Machine-learning estimates, not calculations

N substituting for O next to a missing Hf atom in monoclinic HfO2 was studied in estimated HSE06 (remark: shallow levels aren't counted), where its location of ε(-2/-3) above the valence band edge equals 3.12 eV. Within surrogate HSE06, the first-neighbour pair formed by N on the C sublattice and a single Al atom replacing C in 3C-SiC (space group F-43m) is found to have a binding energy (positive if they attract) (Al_C(0) + N_C(+1) → Al_C–N_C(+1)) of 0.34 eV. The Mn_Ga-P_N complex in α-GaN was studied in ML-predicted HSE06 (remark: shallow levels aren't counted), where its ε(+2/+1) above the valence band maximum equals 0.47 eV.